Surrogate-model predictions

surrogate r²SCAN+rVV10 predicts that tantalum(110) on niobium carbide (110) (rock salt structure) (remark: this method has passed no lab check, and failed one on pairs that react) has an ideal work of separation (W_sep) of 5.17 J m-2.

surrogate r²SCAN+rVV10 gives P4/nmm BiOCl(001) on P-6m2 GaSe(0001) a separation work of 0.19 J m-2.

surrogate r²SCAN+rVV10 predicts that R-3m MoB2(01-12) on P42/mnm ZnF2(100) (remark: this method failed a lab check: work of separation) has a separation work of 1.07 J m-2.

surrogate r²SCAN+rVV10 gives Fm-3m Au(110) on Fm-3m DyH2(111) a separation work of 2.41 J m-2.

surrogate r²SCAN+rVV10 predicts that Pna21 ZnCl2(010) on I4/mcm RbN3(101) has a separation work of 0.56 J m-2.

surrogate r²SCAN+rVV10 gives a film of zinc-blende aluminum antimonide (110) on monoclinic dicopper tin trisulfide (010) a separation work of 1 J m-2.

surrogate r²SCAN+rVV10 predicts that a film of cubic lead sulfide (100) on trigonal bismuth phosphate (10-10) has a separation work of 0.32 J m-2.

surrogate r²SCAN+rVV10 predicts that a film of palmierite-type barium orthovanadate (0001) on rhombohedral aluminum carbide (0001) has a separation work of 0.58 J m-2.

surrogate r²SCAN+rVV10 predicts that cerium(111) on tantalum hemicarbide (01−11) (anti-CdI2 structure) (remark: this method has passed no lab check, and failed one on pairs that react) has an ideal work of separation (W_sep) of 3.15 J m-2.

surrogate r²SCAN+rVV10 gives a film of hexagonal palladium silicide (0001) on WC-type molybdenum phosphide (10-11) a separation work of 3.08 J m-2.

surrogate r²SCAN+rVV10 predicts that a film of cubic TaIr3(100) on cubic zinc sulfide (110) (remark: this method failed a lab check: work of separation) has a separation work of 2.36 J m-2.

surrogate r²SCAN+rVV10 predicts that a film of tetragonal NbPd3(101) on hexagonal magnesium(10-10) has a separation work of 3.08 J m-2.

surrogate r²SCAN+rVV10 gives a film of tetragonal titanium aluminide (001) on stannite Cu2CdGeTe4(103) (remark: this method failed a lab check: work of separation) a separation work of 3.29 J m-2.

surrogate r²SCAN+rVV10 predicts that a film of hexagonal Nb2AlC(0001) on cubic calcium sulfide (100) (remark: this method failed a lab check: work of separation) has a separation work of 1.4 J m-2.

surrogate r²SCAN+rVV10 predicts that F-43m InP(111)B on P4/mmm K2PdCl4(100) has a separation work of 0.35 J m-2.

surrogate r²SCAN+rVV10 gives a film of tantalum nitride (11-20) [P-62m] on body-centered tetragonal indium(001) a separation work of 1.15 J m-2.

surrogate r²SCAN+rVV10 gives a film of rhombohedral scandium borate (10-11) on tetragonal potassium tetrachloroplatinate (201) a separation work of 0.5 J m-2.

surrogate r²SCAN+rVV10 predicts that a film of hexagonal titanium diboride (10-11) on tetragonal germanium dioxide (110) (remark: this method failed a lab check: work of separation) has a separation work of 1.7 J m-2.

surrogate r²SCAN+rVV10 gives platinum(001) on tantalum carbide (110) (rock salt structure) (remark: this method has passed no lab check, and failed one on pairs that react) an ideal work of separation (W_sep) of 4.96 J m-2.

surrogate r²SCAN+rVV10 predicts that P63/mmc Sr(0001) on P63/mmc NiSb(10-11) has a separation work of 2.02 J m-2.

surrogate r²SCAN+rVV10 predicts that Cmcm BaPd(010) on P42/mnm CrO2(101) has a separation work of 2.28 J m-2.

surrogate r²SCAN+rVV10 gives P-3m1 BaMg2P2(0001) on F-43m ZnTe(111)B a separation work of 0.87 J m-2.

surrogate r²SCAN+rVV10 predicts that a film of monoclinic CuAl(11-2) on monoclinic hafnium trisulfide (001) (remark: this method failed a lab check: work of separation) has a separation work of 0.92 J m-2.

surrogate r²SCAN+rVV10 gives Fm-3m ZrO2(111) on Pnnm RuSb2(110) a separation work of 0.54 J m-2.

surrogate r²SCAN+rVV10 gives Pmmn Ag3Sn(100) on F-43m AlP(110) (remark: this method failed a lab check: work of separation) a separation work of 0.88 J m-2.

surrogate r²SCAN+rVV10 predicts that a film of cubic SrMg(100) on cubic rubidium germanium iodide (100) (remark: this method failed a lab check: work of separation) has a separation work of 1.52 J m-2.

surrogate r²SCAN+rVV10 gives a film of L10 platinum manganese (001) on orthorhombic cobalt digermanide (111) a separation work of 3.46 J m-2.

surrogate r²SCAN+rVV10 gives a film of cubic cobalt monosilicide (111) on rhombohedral Sb2TeSe2(0001) (remark: this method failed a lab check: work of separation) a separation work of 1.37 J m-2.

surrogate r²SCAN+rVV10 gives copper(111) on B-terminated magnesium diboride (0001) (aluminium diboride structure) (remark: this method has passed no lab check, and failed one on pairs that react) an ideal work of separation (W_sep) of 4.03 J m-2.

surrogate r²SCAN+rVV10 gives F-43m CuCl(100) on Pnma SrH2(100) a separation work of 1.09 J m-2.

surrogate r²SCAN+rVV10 gives a film of tetragonal tin dioxide (110) on cubic cadmium fluoride (111) a separation work of 1.36 J m-2.

surrogate r²SCAN+rVV10 predicts that Pm-3m TbMg(111) on Pnnm NiSb2(010) has a separation work of 2.47 J m-2.